Q: What does ML-r2SCAN give for Hf2Co3Au (Pmm2, orthorhombic)?
A: The unscreened plasma frequency is 2.49 eV.

Q: What does ML-G0W0 with spin-orbit coupling give for Ag2BeGeSe4 (P-4, tetragonal)?
A: The estimated energy band gap is 1.75 eV.

Task: estimate the ML-r2SCAN result for ZrHfN2(10-14) (R-3m, rhombohedral).
Answer: electron work function 2.09 eV

Q: What does ML-r2SCAN+U give for 6H-perovskite Ba4Sb2O9 (P63/mmc, hexagonal)?
A: The static dielectric constant κ is 17.4.

Task: estimate the ML-r2SCAN result for crystalline Hf3Al on amorphous HfO2 with 4.5 O/nm² between them (remark: a learned potential made the glass).
Answer: unrelaxed Wad 3.50 J/m^2

Q: What does ML-r2SCAN give for Mn8Cu11Te5 (R3)?
A: The shear modulus G is 28.1 GPa.

Q: What does ML-r2SCAN give for a-Hf0.78Ti0.1P0.12 (remark: a learned potential made the glass; the modulus is about 15% above a fully relaxed glass's)?
A: The elastic modulus (E) is 110 GPa.

Task: estimate the ML-r2SCAN on a learned potential's paths result for interstitial silver (Ag_{i}) diffusion in EuSc2Ag4 (Immm, orthorhombic) (path: the easiest).
Answer: migration barrier Em 0.21 eV

Task: estimate the ML-HSE06 result for Ca6CoRu2O12 (C2/m, monoclinic).
Answer: ε_inf 5.44

Q: What does ML-r2SCAN on a learned potential's paths give for migration of the scandium vacancy in Y2ScPtC (Cmcm, orthorhombic) (path: the easiest)?
A: The migration barrier Em is 1.52 eV.

Task: estimate the ML-r2SCAN result for CsMnN2 (Cmce).
Answer: B0 42.7 GPa

Q: What does ML-HSE06 give for a H_{i} center in rubidium hexachloroplatinate (Fm-3m, cubic) (remark: further charges may be stable)?
A: The ε(+/0) − Ev is 1.70 eV.

Task: estimate the ML-r2SCAN+U result for manganese ferrite (Pnma, orthorhombic) (remark: without LO-TO splitting).
Answer: highest Γ-point phonon frequency 671 cm^-1

Q: What does ML-r2SCAN+rVV10 with HSE06 band edges give for the tetragonal TaO2 (110)/orthorhombic Ba2ZnBi2 (010) interface (remark: this method failed a lab check)?
A: The electron injection barrier is 0.27 eV.

Task: estimate the ML-r2SCAN result for Y2Pd3Sn5(100) (Cmc21, orthorhombic).
Answer: Ead of H using r²SCAN -0.18 eV

Q: What does ML-r2SCAN give for Ba3Hg8Sn3 (C2/m, monoclinic)?
A: The estimated energy band gap is 0.00 eV.

Q: What does ML-r2SCAN give for Sc3InSe6(110) (Ia-3, cubic)?
A: The VBM depth below vacuum is 5.92 eV.

Q: What does ML-r2SCAN give for largely disordered In3Pt on an a-Al2O3 substrate (remark: a learned potential made the glass)?
A: The unrelaxed Wad is 0.64 J/m^2.

Q: What does ML-HSE06 give for B on P's site in InSiP3 (Pnma) (remark: further charges may be stable)?
A: The ε(+/0) − Ev is 0.05 eV.

Task: estimate the ML-r2SCAN result for ScGaN2(010) (Pmc21, orthorhombic).
Answer: surface energy γ 1.57 J/m^2

Task: estimate the ML-r2SCAN+rVV10 result for a film of CrSi2-type NbGe2 (10-11) on hexagonal Sr (0001) (remark: this method failed a lab check).
Answer: ideal work of separation 2.04 J/m^2

Task: estimate the ML-r2SCAN with HSE06 band edges result for an O_{As} center in AgGa3As2Se2 (P-4m2, tetragonal) (in the growth that favours it most) (remark: further charges may be stable).
Answer: defect formation energy with EF halfway between the VBM and CBM 2.34 eV

Task: estimate the ML-r2SCAN+rVV10 result for BaSr3Ca18Y3Pd (Pn-3m, cubic).
Answer: E_form 0.00 eV/atom

Task: estimate the ML-r2SCAN+rVV10 with HSE06 band edges result for Pnma SnS(100) on R-3c Al2O3(01-12).
Answer: VBO (film − the substrate) 3.45 eV